{"compound": "WTe4Ru", "space_group": "Cmmm", "method": "ML-DFT (r2SCAN)", "44 component of the elastic stiffness tensor in Voigt notation [GPa]": 22}
{"compound": "Mn4Al9Ni12Pd3F3", "space_group": "Cmmm", "method": "ML-DFT (r2SCAN)", "44 component of the elastic stiffness tensor in Voigt notation [GPa]": 81}